Approximate values from a learned model for possibly hypothetical materials (not calculations):

When Ga7LuS12 (#44) is calculated with ML-GW (G₀W₀@r2SCAN), the estimated band gap Eg is 3.16 eV.
We ran ML-r²SCAN on MgScSiN3 (#9) (remark: without LO-TO splitting) and found that its highest phonon wavenumber at q = 0 (without LO–TO splitting) is 904 cm^-1.
When a Ge2ON2 (010)/PtS (101) junction is calculated with ML-r2SCAN+rVV10 (remark: this method failed a lab check), the work per unit area to separate the interface into two free surfaces is 1.37 J/m^2.
When RbBeInF6 (#11) (at T = 300 K) is calculated with ML-r²SCAN, the isotopically pure lattice thermal conductivity is 1.06 W/m·K.
When the MgIn2SiAs4 (1 0 2) surface (#121) is calculated with ML-r²SCAN, the Cl adsorption energy (r2SCAN) is -1.09 eV.
We ran ML-r²SCAN on the SbMnCl5 (0 3 1) surface (#57) and found that its VBM depth below vacuum is 6.99 eV.
We ran ML-r2SCAN with HSE06 band edges on a gallium-for-silicon substitution in Cu2CdSiSe2S2 (#5) (remark: further charges may be stable) and found that its ε(0/-) − Ev is 0.10 eV.
When Li on Cs's site in CsLi2Sb (P-3m1) is calculated with ML-r2SCAN+rVV10 with HSE06 band edges (remark: further charges may be stable), the ε(+/0) − Ev is 0.01 eV.
When the HoSc3Ni6B2C9 (0 1 3) surface (#47) is calculated with ML-r²SCAN, the work function is 3.88 eV.
We ran an ML model of a dielectric-dependent hybrid + SOC on the β-Al0.75In0.5Ga0.75O3/β-AlGaO3 heterojunction, strained to β-Al0.75In0.25GaO3 (−201) (remark: this method failed a lab check) and found that its band offset VBM(first layer) − VBM(second layer) is 0.49 eV.
We ran ML-r2SCAN+rVV10 on ZnMg3Se8 (R-3) (temperature: 300) and found that its directionally averaged lattice thermal conductivity κl at 300 K for a monoisotopic composition (Peierls–Boltzmann equation, r2SCAN) is 2.52 W/m·K.
We ran ML-r2SCAN with HSE06's shift on a-Ge–Si–Sb–Se (14 at.% Ge, 6 at.% Si, 23 at.% Sb and 57 at.% Se) (remark: a learned potential made the glass; this method failed a lab check) and found that its estimated Tauc gap is 1.29 eV.
We ran ML-r²SCAN on crystalline TaZrC2 on amorphous ZrO2 (remark: a learned potential made the glass) and found that its unrelaxed work of adhesion is 2.06 J/m^2.
When the SrCaGe (3 0 2) surface (#62) is calculated with ML-r²SCAN, the surface formation energy is 0.74 J/m^2.
When Ag on S's site in CuSCN (R3m) is calculated with ML-r2SCAN with HSE06 band edges (remark: further charges may be stable), the ε(0/-) − Ev is 1.36 eV.
We ran ML-HSE06 + SOC on GaSb/In0.6875Al0.3125As0.5625Sb0.4375 on In0.25Al0.75Sb(001) (remark: this method failed a lab check) and found that its band offset CBM(second layer) − CBM(first layer) is -0.18 eV.